Machine-learning estimates for possibly hypothetical materials.

ML-r2SCAN meta-GGA predicts that monoclinic CsInF4 (space group C2/c, monoclinic) has an E_coh (SOC) of 4.0 eV per atom.

ML-r2SCAN meta-GGA gives trigonal BaPtTeO6 (space group P312, trigonal) a maximum longitudinal piezoelectric strain coefficient of 3 pC/N.

ML-r²SCAN and r²SCAN+rVV10 predicts that RbGeSe3 (space group Pca21) has a sub-bandgap reflectance of 0.15.

ML-r²SCAN + SOC predicts that Bi(BH3)Cl (space group I213) has a VB spin splitting of 19.3 meV.

ML-r2SCAN meta-GGA gives monoclinic CaPtZn11 (space group C2/m, monoclinic) an elastic tensor component C12 of 61 GPa.

ML-HSE06 hybrid DFT gives a silicon-on-tantalum antisite defect in hexagonal Ca3Ta6Si4O26 (space group P-62m, hexagonal) (remark: further charges may be stable) an E_CBM - E(0/-1) of 3.4 eV.

ML-r²SCAN with HSE06 band edges predicts that neodymium on the tin site in tetragonal Sn2O(SO4) (space group P-421c, tetragonal) (under the most favorable growth conditions for the defect) (remark: further charges may be stable) has an E_f(q = -1, EF = E_VBM) of 6.3 eV.

ML-r2SCAN meta-GGA predicts that V4MoWS16 (space group P-1) has a κL,min of 0.69 W m⁻¹ K⁻¹.